At the ML-r2SCAN+rVV10 with HSE06 band edges level, TiN(001) in contact with CeO2(111) (fluorite structure) shows an n-type Schottky barrier height of 0.72 eV.
According to ML-r2SCAN+rVV10 with HSE06 band edges, Al(001) in contact with LaAlO3(10−14) (rhombohedral perovskite structure) has an n-type Schottky barrier height of 1.03 eV.
At the ML-r2SCAN+rVV10 with HSE06 band edges level, Cu3Au(111) in contact with SiC(11−20) (4H structure) shows an n-type Schottky barrier height of 1.62 eV.
At the ML-r2SCAN+rVV10 with HSE06 band edges level, W(110) on TiO2-ended SrTiO3(001) (cubic perovskite structure) shows an n-type Schottky barrier height of 0.16 eV.